Estimates from a network trained on simulations for known or invented materials:

Compound	Space group	Case	Method	Remark	E(1+/0) - E_VBM [eV]
CaHfN₂	#166	Zr on the Hf site	ML-DD-RSH-CAM	further charges may be stable	0.01